# Values estimated by a neural network for real and hypothetical materials (not first-principles results)

1. BaRhCuSb2 in R32, (10-10) surface: ML-r²SCAN work function 3.7 eV
2. amorphous SiO2/HfO2 with an oxide layer of 75% Al and 25% La: ML-r²SCAN (remark: a learned potential made the glass; this method failed a lab check; the HfO2 is largely crystalline) threshold shift -0.16 V
3. Tl2SrBe2F8 in C2, (110) surface, from the bulk band edges: ML-HSE06 ionization energy 7.7 eV
4. HfCuO4 in P2/c: ML-r2SCAN+U and HSE06 electronic permittivity 8
5. HfFeNiSn3 in Cccm: ML-r²SCAN formation energy -0.1 eV per atom
6. Nd$_{7}$ThRu$_{8}$O$_{24}$ in Pmm2: ML-r²SCAN (remark: without LO-TO splitting) highest zone-center phonon 661 cm⁻¹
7. Ti2CoBe in P4/mmm: ML-r²SCAN bulk modulus 142 GPa
8. Ti$_{5}$B$_{2}$Sb in I4/mcm, diffusion of interstitial boron, path: the easiest: ML-r2SCAN+rVV10 on a learned potential's paths migration barrier 1.3 eV
9. amorphous SiO$_{2}$/HfO$_{2}$ stack with an oxide layer whose cations are 50% germanium and 50% yttrium: ML-r²SCAN (remark: a learned potential made the glass; this method failed a lab check; the HfO2 is largely crystalline) threshold shift -0.19 V
10. amorphous SiO$_{2}$/HfO$_{2}$ stack with an oxide layer whose cations are 50% aluminum and 50% zirconium: ML-r²SCAN (remark: a learned potential made the glass; this method failed a lab check; the HfO2 is largely crystalline) threshold shift 0.04 V
11. Rb$_{5}$AgO$_{2}$S in P4/mmm: ML-r2SCAN+rVV10 formation energy -1.1 eV per atom
12. LaMnCo$_{3}$ in C2/c: ML-r²SCAN predicted band gap 0.0 eV
13. ZnO/Mg$_{0.0625}$Cd$_{0.1875}$Zn$_{0.75}$O on a (0001) GaN substrate: ML-HSE06 with spin–orbit coupling (remark: this method failed a lab check) hole barrier from the first layer into the second 0.0 eV
14. InGaSb (In fraction 0.375)/In$_{0.1875}$Al$_{0.8125}$As$_{0.4375}$Sb$_{0.5625}$ on a (001) InAs substrate: ML-HSE06 with spin–orbit coupling (remark: this method failed a lab check) hole barrier from the first layer into the second 0.7 eV
15. Mg$_{7}$Sc$_{2}$La in P4/mmm, (105) face: ML-r2SCAN+rVV10 surface energy 1.0 J/m²
16. CsMgSiTe3 in P21/c: ML-DD-r2SCANH predicted band gap 3.3 eV
17. NaBa$_{2}$HO$_{3}$ in P2: ML-HSE06 predicted band gap 4.5 eV
18. Nb3In7O15 in P21/c: ML-r2SCAN, quasi-harmonic to first order mean linear thermal expansion at 300 K by r2SCAN 6 10⁻⁶/K
19. Sr$_{3}$Mg$_{3}$Ti$_{8}$Zn$_{13}$Cr$_{6}$ in P6$_{3}$/mmc: ML-r²SCAN plasma frequency 1.6 eV
20. InAsP (P fraction 0.6875)/GaAsSb (Sb fraction 0.5) on a (001) GaSb substrate: ML-HSE06 with spin–orbit coupling (remark: this method failed a lab check) hole barrier from the first layer into the second -0.6 eV
21. Nb$_{2}$Zn$_{3}$Si in P6$_{3}$/mmc: ML-r²SCAN bulk modulus 170 GPa
22. In0.5Ga0.5P/In0.375Ga0.625As0.25P0.75 on GaAs(001): ML-HSE06 with spin–orbit coupling (remark: this method failed a lab check) hole barrier from the first layer into the second -0.2 eV
23. β-(Al$_{0.625}$Ga$_{0.375}$)$_{2}$O$_{3}$/β-(Al$_{0.375}$Ga$_{0.625}$)$_{2}$O$_{3}$ on a (−201) β-AlIn$_{0.5}$Ga$_{0.5}$O$_{3}$ substrate: an ML model of a dielectric-dependent hybrid with spin–orbit coupling (remark: this method failed a lab check) electron barrier from the first layer into the second -0.4 eV
24. Fd-3m LaNi2(100) on Fm-3m PbPo(100): ML-r2SCAN+rVV10 with HSE06 band edges (remark: this method failed a lab check) electron barrier -0.2 eV